Source of all values: a machine-learned model estimating the named method's output, not calculations or measurements. Some random noise has been added.

Note on Ga(010)/W2C(111) with sulfur impurities at 6.8e14 cm⁻² between film and substrate (remark: this method has passed no lab check, and failed one on pairs that react): separation energy per unit area (after relaxation, impurity kept on the side that minimizes the energy) with surrogate r2SCAN+rVV10 is 1.3 J m-2.
[surrogate r2SCAN] The interfacial work of separation (both surfaces relaxed, impurity retained by the one that binds it more strongly) for Cu(111) on AlF3(01-12) with 8.3e14 hydrogen atoms per square centimetre between them (remark: not checked against measurements) is 0.16 J m-2.
According to surrogate r2SCAN, the work of separation (relaxed, with the impurity staying on whichever surface gives the lower energy) for Tl(0001) on B-ended W2B(001) with fluorine at a dose of 8.1e14 cm^-2 between them (remark: not checked against measurements) equals about 0.13 J m-2.
For the interface between NiAl(110) and B-ended ZrB2(0001) containing oxygen at a coverage of 0.62 ML (remark: not checked against measurements), the surrogate r2SCAN relaxed adhesion energy (work per area to split the interface, minimized over which surface keeps the impurity) is 0.6 J m-2.
For reference, the surrogate r2SCAN separation energy per unit area (after relaxation, impurity kept on the side that minimizes the energy) for Zn(0001) on HfSi(111) with sulfur at 0.28 monolayer coverage between them (remark: not checked against measurements) is 0.5 J m-2.
The relaxed work of adhesion for the Rh(111)/KTaO3(110) boundary decorated with 8.9e14 nitrogen atoms per square centimetre (remark: not checked against measurements), according to surrogate r2SCAN, is 0.2 J m-2.
In this work, the relaxed interfacial work of separation for the interface between Cu(111) and tetragonal zirconia-type ZrO2(101) containing 6.6 atoms of hydrogen per square nanometre (remark: not checked against measurements) at the surrogate r2SCAN level is 0.47 J m-2.
System: the W(110)/rock salt-type TaN(110) boundary decorated with 1.3e15 sulfur atoms per square centimetre (remark: this method has passed no lab check, and failed one on pairs that react); functional: surrogate r2SCAN+rVV10; interfacial work of separation: 3.0 J m-2.
With exchange and correlation described by surrogate r2SCAN, the relaxed film-substrate work of separation for Pt(001) on ZnO(10-10) with an amount of carbon equivalent to 0.55 ML between them (remark: not checked against measurements) is about 1.0 J m-2.
For the relaxed adhesion energy (work per area to split the interface, minimized over which surface keeps the impurity) of the Rh(111)-on-PdCoO2(01-12) interface carrying 1.2e15 chromium atoms per square centimetre (remark: not checked against measurements), surrogate r2SCAN yields about 3.51 J m-2.
In the case of Ag(001) on polar orthorhombic hafnia-type HfO2(210) with 11.4 atoms/nm² of phosphorus trapped beneath the film (remark: this method failed a lab check: a work of adhesion's change between two substrates), the work of separation from surrogate r2SCAN+rVV10 is about 0.92 J m-2.
The entry for In(101) bonded to TiSi(001) with chlorine at a coverage of 0.83 ML in between (remark: this method has passed no lab check, and failed one on pairs that react) records the surrogate r2SCAN+rVV10 relaxed work of separation (cost per unit area of detaching the film, with the impurity on the more favourable face) as about 0.7 J m-2.
The surrogate r2SCAN+rVV10 value of the relaxed work of separation for the Pd(111)/Ta2C(01-12) stack with 1.3e15 atoms/cm² of hydrogen between the layers (remark: this method has passed no lab check, and failed one on pairs that react) is 3.5 J m-2.
We report the surrogate r2SCAN interfacial work of separation for an overlayer of Ba(110) on VC(110) with chlorine at 0.83 monolayer coverage at the buried interface (remark: not checked against measurements) as 1.9 J m-2.
